Values estimated by a neural network for known or invented materials (not first-principles results)

crystalline Mo3Pb on amorphous HfO2
functional: ML-DFT-r2SCAN
remark: a learned potential made the glass; this method failed a lab check
eWF: 4.06 eV

ZnRbCl3 (Pnma, no. 62)
functional: ML-r2SCAN+rVV10
m_e*: 0.47 m₀